Ca2V3O8(20-1) surface [C2/m], from the bulk band edges; ML-HSE06; ionization potential 5.9 eV
BaMn2S2(100) surface [Pnma], from the bulk band edges; ML-HSE06; ionization potential 3.9 eV